Surrogate-model predictions

Formula & Symmetry & System & Method & Binding energy (Fermi energy at mid-gap, positive = bound) [eV] \\
\hline
C & Fd-3m & O on C's site next to interstitial Be & ML-estimated HSE06 & 2.97 \\